A fitted model's guesses (not simulated directly):

Calculations on the (010) surface of RbBaYSe3 in C2/m with ML-r²SCAN+rVV10 yield an ionization potential (IP) of 4.39 eV. With ML-r²SCAN, we obtain for the Hg2Si2SbAs3 (001) surface in No. 5 an ionization potential (IP) of 4.77 eV. Calculations on the Rb2GeTe4 (101) surface in No. 62 with ML-r²SCAN+rVV10 yield an ionization potential (IP) of 4.16 eV. Calculations on the K2CdSiTe4 (011) surface in No. 70 with ML-r²SCAN+rVV10 yield an ionization potential (IP) of 4.40 eV. With ML-r²SCAN+D4, we obtain for the (11-28) surface of CaWON2 in P32 an ionization potential (IP) of 5.48 eV. With ML-r²SCAN+rVV10, we obtain for the ScTeI7 (1-10) surface in No. 2 an ionization potential (IP) of 6.40 eV. Calculations on the C18F16 (001) surface in No. 2 with ML-r²SCAN yield an ionization potential (IP) of 6.67 eV. Calculations on the InNpO4 (001) surface in No. 88 with ML-r²SCAN yield an ionization potential (IP) of 6.21 eV. Calculations on the (110) surface of Ca4Al6O12S in I-43m with ML-r²SCAN yield an ionization potential (IP) of 4.40 eV. With ML-r²SCAN, we obtain for the Y2ZrO5 (310) surface in No. 15 an ionization potential (IP) of 6.15 eV. With ML-r²SCAN+rVV10, we obtain for the Na3In6As3P14 (110) surface in No. 26 an ionization potential (IP) of 4.58 eV. With ML-r²SCAN+rVV10, we obtain for the NaAcS2 (01-11) surface in No. 166 an ionization potential (IP) of 4.97 eV.